Estimated by a model fitted to DFT

[ML-estimated HSE06] wurtzite GaN, P on Ga's site next to interstitial C: pair binding energy (P_Ga(+1) + C_i(-1) → P_Ga–C_i(0)) = 2.84 eV
[ML-estimated HSE06] bixbyite Y2O3, Ga on the Y site beside Be in place of one Y atom: neutral-state association energy = 0.63 eV
[ML-HSE06] bixbyite In2O3 (space group Ia-3), P_In-V_In pair: equilibrium binding energy at mid-gap = 1.38 eV
[estimated HSE06] 2H-AlN, nearest-neighbor pair of Mn replacing an Al atom and substitutional Ge on the Al sublattice: pair binding energy for a Fermi level at mid-gap = 0.6 eV
[ML-predicted HSE06] rutile GeO2, substitutional N on the O site and Mn at an interstitial site on neighbouring sites: stabilization energy of the pair in N_O(-1) + Mn_i(+1) → N_O–Mn_i(0) = 1.26 eV
[ML-estimated HSE06] β-Ga2O3, B_Ga-K_Ga complex: binding energy for B_Ga(0) + K_Ga(0) → B_Ga–K_Ga(0) = 1.26 eV
[estimated HSE06] monoclinic HfO2, Cu on Hf's site next to interstitial Cu: binding energy (positive if they attract) (Cu_Hf(0) + Cu_i(+2) → Cu_Hf–Cu_i(+2)) = 1.3 eV
[ML-estimated HSE06] zinc-blende InP, Ag_In-S_P complex: charge-neutral pair binding energy = 1.77 eV
[ML-HSE06] germanium, Ca on Ge's site next to interstitial H: neutral-state association energy = 1.43 eV
[surrogate HSE06] α-Al2O3, Sn at a site normally held by Al paired with the Ti_Al substitutional defect at nearest-neighbour distance: energy lowering upon pairing, Sn_Al(-1) + Ti_Al(-1) → Sn_Al–Ti_Al(-2) = -0.02 eV
[ML-estimated HSE06] tetragonal SrTiO3 (space group I4/mcm), Mo_Sr-V_Sr complex: binding energy associated with Mo_Sr(+4) + v_Sr(-2) → Mo_Sr–v_Sr(+2) = 0.54 eV
[estimated HSE06] C (space group Fd-3m), vacancy of C next to interstitial Cu: charge-neutral pair binding energy = 7.04 eV
[ML-HSE06] MgO (space group Fm-3m), substitutional C on the O sublattice next to Cu at a Mg site: stabilization energy of the pair in C_O(+3) + Cu_Mg(0) → C_O–Cu_Mg(+3) = 2.24 eV
[ML-predicted HSE06] bulk 2H-WS2, P on W's site next to Ti on W's site: binding energy (positive if they attract) (Fermi level at the conduction band's bottom) = -0.86 eV
[ML-predicted HSE06] 2H-MoS2, interstitial Cu and the F_S substitutional defect on neighbouring sites: equilibrium binding energy at the valence band's top = -0.27 eV
[surrogate HSE06] 4H-SiC, V_Si defect adjacent to the Sb_Si substitutional defect: binding energy (positive if they attract) (between neutral defects) = 2.6 eV